Provenance: each value below was estimated by a machine-learned model emulating the named method, and none was calculated or measured. Some random noise has been added.

The table lists the surrogate HSE06 association energy (energy released on pairing, with all species neutral) for a complex of the Bi_O substitutional defect and the Cl_O substitutional defect at nearest-neighbour separation in α-Al2O3 as 3.33 eV.
The surrogate HSE06 functional places the binding energy (cost of moving the two defects far apart, all species neutral) for one H atom in place of a host N atom and the Na_B substitutional defect in adjacent positions in the bulk hexagonal BN lattice at about 5.8 eV.
Surrogate r2SCAN+rVV10 predicts the relaxed separation work for Ir(111) in contact with quartz-type GeO2(0001) across an interface containing a sheet density of 1.3e15 Cr atoms per cm² (remark: this method failed a lab check: a work of adhesion's change between two substrates) to be 2.06 J/m2.
Surrogate r2SCAN predicts the dopant segregation energy for a single vanadium interstitial at the plane of contact between ZrCu5 and Si(111) (remark: an idealized interface) to be -1.4 eV.
The surrogate HSE06 result for the pair binding energy (energy of the isolated neutral defects minus that of the neutral pair) of the Si-on-S substitution and the O-on-S substitution side by side in monolayer MoS2 is about 0.36 eV.
Next is the Si_N substitutional defect as a nearest neighbour of Sb at a site normally held by B in cubic BN, where surrogate HSE06 puts the binding energy (neutral pair relative to its separate neutral parts, positive if bound) at 4.28 eV.
Question: For Sb on the Si sublattice located at the SiGe(110)/RhGe boundary (remark: an idealized interface), what is the solute segregation energy (energy with the dopant at its preferred interface site less that with it in the semiconductor) in surrogate r2SCAN? Answer: -1.2 eV.
Going by surrogate r2SCAN, the interface segregation energy (lowest-energy interface site minus semiconductor bulk site) for an extra C atom between lattice sites at the Hf2Si (CuAl2 type)/Ge(001) interface (remark: an idealized interface) should be -4.6 eV.
Entry for a single Pd atom replacing Zr directly beside an interstitial O atom in HfZrO4: surrogate HSE06 neutral binding energy (referenced to the two isolated neutral defects, positive if pairing is favoured) = 0.3 eV.
Surrogate HSE06 | a pair of adjacent defects in Y2O3 comprising a single Na atom replacing Y and Nb at an interstitial site | complex binding energy (sum of the two neutral formation energies minus that of the neutral pair) | 6.38 eV
Within the surrogate HSE06 approximation, the neutral binding energy (referenced to the two isolated neutral defects, positive if pairing is favoured) for Au at a site normally held by Si and a single Ta atom replacing Si side by side in Si (Fd-3m) takes the value 1.4 eV.
The surrogate HSE06 prediction for the complex binding energy (sum of the two neutral formation energies minus that of the neutral pair) of the first-neighbour pair formed by the Hf_i defect and a single Ga vacancy in zinc-blende GaAs is 4.18 eV.
Density functional theory with surrogate HSE06 puts the attachment energy (one extra neutral interstitial joining a neutral cluster, positive if bound) for a single Ta interstitial trapped by a complex of one vacancy and three Sb on adjoining lattice sites in Ge at 1.9 eV.
With surrogate HSE06, the binding energy (separated minus paired, all defects neutral) for GaSb (F-43m) containing Mn at an interstitial site and substitutional H on the Sb site as nearest neighbours is about 1.74 eV.
When an extra Cu atom between lattice sites at the Si(001) face beneath a layer of amorphous SnO2 (remark: an idealized interface; a learned potential made the glass) is treated with surrogate r2SCAN, the dopant segregation energy (best interface site relative to the semiconductor interior, negative if the interface is preferred) is -0.9 eV.
